Output of a DFT surrogate for possibly hypothetical materials (not calculations)

We ran ML-r2SCAN on LiBe2GaPo4 (I-42m, #121) (300 K) and found that its thermal diffusivity of the lattice is 7.4 mm²/s.
When Ba4Ta2MoO12 (barium tantalum molybdenum oxide) (R3m, #160) (300 K) is calculated with ML-r2SCAN, the thermal diffusivity of the lattice is 1.06 mm²/s.
When OsCr2O8 (C2/m) (at 300 K) is calculated with ML-r²SCAN+rVV10, the thermal diffusivity of the lattice is 1.62 mm²/s.
When Sr2TlAuO4 (strontium thallium gold oxide) (C2/m, #12) (300 K) is calculated with ML-r2SCAN, the thermal diffusivity of the lattice is 2.62 mm²/s.
When BeZnSn2Sb3As (P1, #1) (300 K) is calculated with ML-r2SCAN, the thermal diffusivity of the lattice is 9.6 mm²/s.
When LiInS2 (lithium indium sulfide) (Fm-3m, #225) (300 K) is calculated with ML-r2SCAN, the thermal diffusivity of the lattice is 1.21 mm²/s.
We ran ML-r²SCAN+rVV10 on CaGaSiAs3 (Cc, #9) (300 K) and found that its thermal diffusivity of the lattice is 1.51 mm²/s.
We ran ML-r²SCAN+rVV10 on Cs3RbPr4Te8 (cesium rubidium praseodymium telluride) (I41, #80) (300 K) and found that its thermal diffusivity of the lattice is 1.12 mm²/s.